Machine-learning estimates, not calculations

According to surrogate r²SCAN+rVV10, Sn(110) on AgAlTe2(101) (remark: this method failed a lab check: work of separation) has a work of interfacial separation of 0.7 J/m^2.
According to surrogate r²SCAN+rVV10, KO(111) on BaCl2(001) has a work of interfacial separation of 0.6 J/m^2.
According to surrogate r²SCAN+rVV10, In(110) on AlNbO4(20-1) (remark: this method failed a lab check: work of separation) has a work of interfacial separation of 0.3 J/m^2.
At the surrogate r²SCAN+rVV10 level, Sb2Se3(101) on Bi2O2Se(103) shows a work of interfacial separation of 0.5 J/m^2.
At the surrogate r²SCAN+rVV10 level, NdPt2(110) on Nb3Te(110) shows a work of interfacial separation of 4.3 J/m^2.
At the surrogate r²SCAN+rVV10 level, Na2S5(001) on ZrS3(001) shows a work of interfacial separation of 0.3 J/m^2.
At the surrogate r²SCAN+rVV10 level, Sc(0001) on ZrO2-ended cubic perovskite-type BaZrO3(001) (remark: this method failed a lab check: a work of adhesion's change between two substrates) shows a work of separation (WoS) of 1.8 J/m^2.
According to surrogate r²SCAN+rVV10, Ti2N(110) on TiAlN2(001) [rock salt (100)] has a work of interfacial separation of 3.6 J/m^2.
At the surrogate r²SCAN+rVV10 level, Bi2Te2Se(0001) on SrV2O6(100) shows a work of interfacial separation of 0.2 J/m^2.
According to surrogate r²SCAN+rVV10, Pm-3m ThRh3(100) on P4/nmm PbClF(001) (remark: this method failed a lab check: work of separation) has a work of interfacial separation of 1.2 J/m^2.
At the surrogate r²SCAN+rVV10 level, TaSb2(001) on HoTl(111) shows a work of interfacial separation of 2.5 J/m^2.
At the surrogate r²SCAN+rVV10 level, TmIn3(111) on Cs2TeBr6(111) (remark: this method failed a lab check: work of separation) shows a work of interfacial separation of 0.7 J/m^2.
According to surrogate r²SCAN+rVV10, TiC(100) on Ga2Te5(121) (remark: this method failed a lab check: work of separation) has a work of interfacial separation of 0.7 J/m^2.
At the surrogate r²SCAN+rVV10 level, Cu6Sn5(100) on LaPb3(100) shows a work of interfacial separation of 1.5 J/m^2.
At the surrogate r²SCAN+rVV10 level, YbSi2(11-20) on RbSmO2(0001) (remark: this method failed a lab check: work of separation) shows a work of interfacial separation of 0.3 J/m^2.
According to surrogate r²SCAN+rVV10, FePt(100) on V2C(111) has a work of interfacial separation of 4.9 J/m^2.
At the surrogate r²SCAN+rVV10 level, Ca(111) on TiAl-ended antiperovskite-type Ti3AlC(111) (remark: this method has passed no lab check, and failed one on pairs that react) shows a work of separation (WoS) of 2 J/m^2.
At the surrogate r²SCAN+rVV10 level, Ag2GeO3(010) on BaSnO3(110) shows a work of interfacial separation of 1.5 J/m^2.
According to surrogate r²SCAN+rVV10, NiS(10-11) on NaBr(100) (remark: this method failed a lab check: work of separation) has a work of interfacial separation of 0.3 J/m^2.
At the surrogate r²SCAN+rVV10 level, IrGe(011) on NbRuSb(110) (remark: this method failed a lab check: work of separation) shows a work of interfacial separation of 2.8 J/m^2.
According to surrogate r²SCAN+rVV10, NbGe2(10-11) on Nb3Ge(100) has a work of interfacial separation of 3.9 J/m^2.
According to surrogate r²SCAN+rVV10, Au(001) on Co-ended FeSi-type CoSi(111) (remark: this method has passed no lab check, and failed one on pairs that react) has a work of separation (WoS) of 2.6 J/m^2.
At the surrogate r²SCAN+rVV10 level, Ti2AlC(0001) on PrScO3(100) (remark: this method failed a lab check: work of separation) shows a work of interfacial separation of 2.4 J/m^2.
At the surrogate r²SCAN+rVV10 level, V3Si(110) on Ti5Si4(101) shows a work of interfacial separation of 4.7 J/m^2.